These calculated values have been blurred a little, so none is exact

According to approximate HSE06, Mg on Hf's site next to interstitial Li in monoclinic HfO2 (P21/c) (remark: the host may rearrange around Mg_Hf–Li_i(+1)) has an energy lowering upon pairing, Mg_Hf(0) + Li_i(+1) → Mg_Hf–Li_i(+1) of 1.04 eV.

At the approximate HSE06 level, a nearest-neighbor pair of an Al_Si substitution and substitutional Al on the Si sublattice in quartz (SiO2) (P3221) shows an association energy for Al_Si(0) + Al_Si(0) → Al_Si–Al_Si(0) of 0.47 eV.